Ca$_2$PbLu$_2$O$_{10}$B$_2$ (100) (P2$_1$/c, no. 14) by ML-r2SCAN meta-GGA → γ$_{surf}$ 0.92 J/m2
TiCdLi$_2$O$_4$ (001) (I$\bar{4}$2m, no. 121) by ML-r2SCAN meta-GGA → γ$_{surf}$ 0.89 J/m2
Rh$_2$BiFe$_2$GaNb$_2$ (100) (Fm$\bar{3}$m, no. 225) by ML-r2SCAN meta-GGA → γ$_{surf}$ 1.80 J/m2
GaAc$_3$Te$_6$ (110) (Cmc2$_1$, no. 36) by ML-r²SCAN+rVV10 → γ$_{surf}$ 0.50 J/m2
OsNiO$_4$ (110) (Cmmm, no. 65) by ML-r²SCAN+U → γ$_{surf}$ 1.22 J/m2
ZnPd$_2$Hf (110) (Fm$\bar{3}$m, no. 225) by ML-r2SCAN meta-GGA → γ$_{surf}$ 1.54 J/m2
Nb4VGe3 (P-31m), (10-10) surface by ML-r2SCAN meta-GGA → γ$_{surf}$ 2.13 J/m2
BeLi$_2$Cl$_4$ (101) (I$\bar{4}$2m, no. 121) by ML-r²SCAN+rVV10 → γ$_{surf}$ 0.29 J/m2